Machine-learning estimates, not calculations

Calculations on diffusion of interstitial bromine in hexagonal La2O3 (q=+1) with ML-r²SCAN yield a migration barrier of 0.96 eV.